Estimated by a model fitted to DFT

HfO2 [Pca21], Cd on Hf's site next to interstitial Cu by ML-predicted HSE06 -> pair binding energy for Cd_Hf (q = -2) + Cu_i (q = -1) ⇌ (Cd_Hf–Cu_i) (q = -3) (> 0 is attractive) 0.24 eV
2H-WSe2 [P6_3/mmc], Ca–Cu complex (Ca_W–Cu_i) by estimated HSE06 -> pair binding energy for neutral pair from neutral constituents (> 0 is attractive) 1.75 eV